To the reader: each result here is what a machine-learned model estimates the named functional would give, not a calculation or measurement. Some random noise has been added.

The ML-estimated r2SCAN result for the solute segregation energy (energy with the dopant at its preferred interface site less that with it in the semiconductor) of C49-TiSi2 on SiGe(001) with the Mn_i defect at the interface (remark: an idealized interface) is -2.5 eV.
Evaluating the segregation energy (best interface site versus semiconductor bulk, negative values favour pile-up) for VPt3 on SiGe(001) with substitutional C at the interface (remark: an idealized interface) with ML-estimated r2SCAN gives about 0.0 eV.
Within the ML-estimated r2SCAN approximation, the segregation energy (dopant energy at the best interface site minus that inside the semiconductor) for a single Zn interstitial at the buried interface of VSi2-covered Si(110) (remark: an idealized interface) takes the value -2.03 eV.
Within the ML-estimated r2SCAN approximation, the dopant segregation energy (positive if the dopant prefers the semiconductor interior to every interface site) for Ta at an interstitial site at the Si(001) face beneath a layer of V3B2 (remark: an idealized interface) takes the value -2.4 eV.
Method: ML-estimated r2SCAN; property: segregation energy (negative when the best interface site is more stable than a site inside the semiconductor); structure: substitutional N at the YIn3 (relaxed from COD 1539399)/Si(001) interface (remark: an idealized interface); value: about -2.6 eV.
Method: ML-estimated r2SCAN; property: interfacial dopant segregation energy; structure: the Bi-on-Si substitution located at the Si(110)/Sr boundary (remark: an idealized interface); value: about -3.2 eV.
[ML-estimated r2SCAN] The interface segregation energy for the F_i defect at the plane of contact between Sr5Ge3 (relaxed from COD 8101451) and Ge(110) (remark: an idealized interface) is -3.0 eV.
If you need the interfacial dopant segregation energy for the Zn-on-Si substitution at the Si(110) face beneath a layer of HfGe2 (remark: an idealized interface), ML-estimated r2SCAN gives -2.0 eV.
At the ML-estimated r2SCAN level, the interface segregation energy for interstitial Pd at the junction of HfSi and Ge(110) (remark: an idealized interface) is -2.33 eV.
Based on ML-estimated r2SCAN, the segregation energy (minimum dopant energy over interface sites minus its energy within the semiconductor) for the Ti_i defect at the buried interface of VPt2-covered Si(110) (remark: an idealized interface) is estimated at -2.89 eV.
Question: For one Fe atom in an interstitial position at the interface of Si(110) with an overlayer of VN (rock salt) (remark: an idealized interface), what is the minimum segregation energy (interface minus semiconductor interior, at the most favourable site) in ML-estimated r2SCAN? Answer: -0.83 eV.
Evaluating the minimum segregation energy (interface minus semiconductor interior, at the most favourable site) for a substitutional B atom placed at the Li (bcc)-on-Si(111) interface (remark: an idealized interface) with ML-estimated r2SCAN gives about -0.7 eV.
